Values estimated by a neural network (not calculations).

ML-r2SCAN+rVV10 with HSE06 band edges predicts that P4/mmm FePt(001) on Pnma BaBr2(001) (remark: this method failed a lab check) has a barrier height ΦBn of 1.9 eV.
ML-r2SCAN+rVV10 with HSE06 band edges predicts that P63/mmc Mg(0001) on Fm-3m Na2Se(110), fit 3 (remark: this method failed a lab check) has a barrier height ΦBn of 0.4 eV.
ML-r2SCAN+rVV10 with HSE06 band edges predicts that Zr2InN(0001) on top of Rb2HgO2(001) (remark: this method failed a lab check) has a barrier height ΦBn of 2.6 eV.
ML-r2SCAN+rVV10 with HSE06 band edges gives PaAs2(001) on top of Sr4P2O(101) (remark: this method failed a lab check) a barrier height ΦBn of 1.1 eV.